Machine-learning estimates, not calculations

Task: estimate the surrogate r²SCAN+rVV10 result for W (110) (Im-3m)/Cu (100) (Fm-3m).
Answer: work of separation W$_{sep}$ 4.5 J/m2

Task: estimate the surrogate r²SCAN+rVV10 result for Al3Sc(111) on SrO-ended SrTiO3(001) (cubic perovskite structure) (remark: this method failed a lab check: a work of adhesion's change between two substrates).
Answer: work of separation W$_{sep}$ 0.9 J/m2

Task: estimate the surrogate r²SCAN+rVV10 result for Ir (001) in contact with Mo$_{2}$N (100) (remark: this method has passed no lab check, and failed one on pairs that react).
Answer: work of separation W$_{sep}$ 4.8 J/m2

Q: What does surrogate r²SCAN+rVV10 give for TiAl$_{3}$ (101) (I4/mmm)/Y$_{2}$SiO$_{5}$ (11-1) (C2/c) (remark: this method failed a lab check: work of separation)?
A: The work of separation W$_{sep}$ is 1.5 J/m2.

Task: estimate the surrogate r²SCAN+rVV10 result for ZrMo$_{2}$ (110) (Fd-3m)/ScNiSb (110) (F-43m) (remark: this method failed a lab check: work of separation).
Answer: work of separation W$_{sep}$ 3 J/m2

Q: What does surrogate r²SCAN+rVV10 give for Na (100) (Im-3m)/CuAu (110) (P4/mmm)?
A: The work of separation W$_{sep}$ is 1.4 J/m2.

Q: What does surrogate r²SCAN+rVV10 give for NbPd$_{3}$ (112) (I4/mmm)/HfS$_{3}$ (001) (P2$_{1}$/m) (remark: this method failed a lab check: work of separation)?
A: The work of separation W$_{sep}$ is 1.4 J/m2.

Q: What does surrogate r²SCAN+rVV10 give for Pt$_{3}$Sn (111) in contact with CaCO$_{3}$ (10−14) (remark: this method failed a lab check: a work of adhesion's change between two substrates)?
A: The work of separation W$_{sep}$ is 0.7 J/m2.

Task: estimate the surrogate r²SCAN+rVV10 result for PtSe$_{2}$ (0001) (P-3m1)/RbLuO$_{2}$ (10-14) (R-3m) (remark: this method failed a lab check: work of separation).
Answer: work of separation W$_{sep}$ 0.5 J/m2

Q: What does surrogate r²SCAN+rVV10 give for Ta$_{2}$C (01-11) (P-3m1)/Nb$_{3}$Ge (111) (Pm-3n)?
A: The work of separation W$_{sep}$ is 3.8 J/m2.

Task: estimate the surrogate r²SCAN+rVV10 result for RuAl (110) in contact with TaN-ended Ta$_{2}$N (10−11) (remark: this method has passed no lab check, and failed one on pairs that react).
Answer: work of separation W$_{sep}$ 3.4 J/m2

Q: What does surrogate r²SCAN+rVV10 give for ScNi$_{2}$ (111) (Fd-3m)/Ni$_{3}$P (110) (I-4)?
A: The work of separation W$_{sep}$ is 3.4 J/m2.